Formula, Symmetry, Method, Absorptance averaged over the solar spectrum in the opaque limit [%]
TiSSe, No. 12, ML-r2SCAN+rVV10, 59
SmSi₄HgOs₅, No. 221, ML-r²SCAN, 49
Pd₉GaBi₂, No. 123, ML-r²SCAN, 37
Ti₆Hg₇Al₁₆, No. 225, ML-r²SCAN, 41